Surrogate-model predictions for materials that may not exist:

BeSb2 (Pna21), (100) surface by ML-r2SCAN → surface energy 0.49 J/m2
cubic La2O3(110)/cubic PbSe(100) interface by ML-r2SCAN+rVV10 with HSE06 band edges → valence offset (film less substrate) -2.38 eV
amorphous Si39B30Nb24Bi7 oxide by ML-r2SCAN+rVV10 (remark: a learned potential made the glass) → density 3.11 g/cm³
FS4Sm3 (R-3m) by ML-HSE06 (remark: 4f levels left out) → predicted band gap 2.47 eV
fcc Cu, single platinum impurity atom by ML-r2SCAN → heat of solution from its element -0.59 eV
AlAsTeZn (P-3), (0001) slab by ML-r2SCAN → surface energy 0.17 J/m2
Cu3Mg4Ni (P4/mmm), neutral missing Ni atom (V_{Ni}), Ni-rich chemical potentials by ML-r2SCAN → formation energy 0.53 eV
Ba7CaPt8Te8O48 (P312) by ML-r2SCAN → electron effective mass 3.4 m_e
HfIr2Pt (P4/mmm) by ML-r2SCAN → predicted band gap 0.00 eV
BaCaLu2O5 (Pbam) by ML-r2SCAN → predicted band gap 3.45 eV
amorphous Si0.74Ge0.17Na0.09O1.865 by ML-r2SCAN with HSE06's shift (remark: a learned potential made the glass; this method failed a lab check) → predicted Tauc gap 5.93 eV
Ti2CrGe6 (C222) by ML-r2SCAN → predicted band gap 0.00 eV
AlO3Si (P-31m), N on the O site (N_{O}) by ML-r2SCAN with HSE06 band edges (remark: further charges may be stable) → transition level above valence band (0/-1) 2.34 eV
Tl3In gate on amorphous HfO2, with 7 interfacial O atoms per nm² by ML-r2SCAN (remark: a learned potential made the glass; this method failed a lab check) → effective work function 5.06 eV
β-Al0.25Ga1.75O3/β-Ga2O3 on β-In0.25Ga1.75O3(010) by an ML model of a dielectric-dependent hybrid + spin-orbit coupling (remark: this method failed a lab check) → hole barrier from the first layer into the second 0.03 eV
NiMnF8 (P2/c) by ML-HSE06 → electronic permittivity 2.88
BiS3Sc (P21/m), (001) slab by ML-r2SCAN+D4 → ionization potential 6.23 eV
O3SeSr (Pnma), for T = 300 K by ML-r2SCAN+rVV10 → isotopically pure lattice thermal conductivity 3.4 W/(m K)
AuMg9Pd2Zr12 (R3m) by ML-r2SCAN → plasma frequency 1.99 eV
AgLaSnSr (F-43m) by ML-r2SCAN → bulk modulus 45.6 GPa
BN4ScSiZn (C2/c) by ML-r2SCAN+rVV10, quasi-harmonic to first order → mean linear thermal expansion at 300 K by r2SCAN 4.6 10⁻⁶/K
Mg3MnNi3O8 (R-3m) by ML-r2SCAN+U → electron effective mass 1.42 m_e
BiZr (P4/mmm), (112) slab by ML-r2SCAN → surface energy 0.72 J/m2
CaFeO9P2Zr (Pnma) by ML-r2SCAN+U → hole mass 36 m_e
WAg gate on amorphous HfSiO4 by ML-r2SCAN (remark: a learned potential made the glass; this method failed a lab check) → effective work function 4.10 eV
Mg2N3Sb (Cmc21), native N interstitial (N_{i}) by ML-HSE06 (remark: further charges may be stable) → transition level above valence band (0/-1) 2.44 eV
Hf(0001) deposited on corundum-structured In2O3(11−20) by ML-r2SCAN+rVV10 with HSE06 band edges → electron barrier -0.63 eV
CuNbNi2 (P4/mmm) by ML-r2SCAN → formation energy -0.07 eV/atom
Mo3N4OTi2 (I41/amd) by ML-HSE06 → predicted band gap 0.00 eV
In2FeCo4Pt2 (P-6m2) by ML-r2SCAN → plasma frequency 4.93 eV
CaCd4Te5 (I-4m2), La on Ca's site by ML-r2SCAN+rVV10 with HSE06 band edges (remark: further charges may be stable) → transition level above valence band (+1/0) 1.89 eV
amorphous Si0.72B0.28OxNy (N/(N+O) = 0.63) by ML-r2SCAN+rVV10 (remark: a learned potential made the glass) → density 2.61 g/cm³